Properties predicted by machine learning for known or invented materials (not simulated directly).

MnZnGaSe3 (C2/m) was studied in ML-r2SCAN meta-GGA, where its static εr equals 10.7.
Within ML-r2SCAN+U and HSE06, CaMn(BO3)2 (R-3) is found to have a static εr of 9.9.
Sc2(TeO3)3 (P21/c) was studied in ML-r2SCAN meta-GGA, where its static εr equals 13.5.
K2Mo2O7 (C2/c) was studied in ML-r2SCAN meta-GGA, where its static εr equals 6.6.
TlCa2VRe2O12 (C2/m) was studied in ML-r2SCAN meta-GGA, where its static εr equals 10.5.
Within ML-r2SCANh, TlAgHfS3 (P21/m) is found to have a static εr of 26.0.
Within ML-r2SCAN meta-GGA, AgTaN2 (I-42d) is found to have a static εr of 13.1.
Within ML-r2SCAN meta-GGA, CsRbAu2 (Fm-3m) is found to have a static εr of 10.0.
Within ML-r2SCAN and r2SCAN+rVV10, Cs2Nb4TlBr13 (Pma2) is found to have a static εr of 8.4.
Bi2SmTlO6 (R3) was studied in ML-r2SCAN meta-GGA, where its static εr equals 33.2.
Within ML-r2SCAN+U, with HSE06's ε∞, popovite (Cu5O2(AsO4)2) is found to have a static εr of 9.1.
Within ML-r2SCAN and r2SCAN+rVV10, KErZnTe3 (Cmcm) is found to have a static εr of 12.2.
Ba3NiON2 (P4/mmm) was studied in ML-r2SCAN meta-GGA, where its static εr equals 43.2.
Within ML-HSE06 hybrid DFT, CsMgSc2GaPtO8 (P-1) is found to have a static εr of 9.8.
Within ML-r2SCAN and r2SCAN+rVV10, Sc2SSe2 (Immm) is found to have a static εr of 19.5.
Within ML-r2SCAN meta-GGA, LiZn3Ag2F9 (P1) is found to have a static εr of 9.6.